# Learned estimates of DFT results for known or invented materials (not simulated directly)

cubic HoLiPdSn (F-43m) by ML-r2SCAN meta-GGA → hole effective mass 0.236 m_0
cubic thallium(I) orthovanadate (I-43m) by ML-r²SCAN+rVV10 → electron band mass 1.14 m_0
hexagonal zinc telluride (P63mc), La incorporated on the Te sublattice by ML-r²SCAN+rVV10 with HSE06 band edges (remark: further charges may be stable) → (0/−1) defect level above the top of the valence band 1.00 eV
cubic LuMg(110) on top of orthorhombic ScAlO3(100) by ML-r²SCAN+rVV10 with HSE06 band edges (remark: this method failed a lab check) → electron Schottky barrier 1.67 eV
cubic NiS4V2 (Fd-3m) by ML-r2SCAN meta-GGA (remark: without LO-TO splitting) → maximum zone-center phonon frequency (no LO-TO splitting) 394 cm⁻¹
monoclinic C2CsF21Hf6N4 (C2/m) by ML-r²SCANh (remark: without LO-TO splitting) → maximum zone-center phonon frequency (no LO-TO splitting) 2264 cm⁻¹
orthorhombic CoGe2(111)/wurtz-stannite Cu2CdSiS4(010) by ML-r²SCAN+rVV10 (remark: this method failed a lab check) → ideal work of separation 0.73 J/m2
orthorhombic O2Sc3Te (110) surface (Immm) by ML-r2SCAN meta-GGA → surface energy γ 0.50 J/m2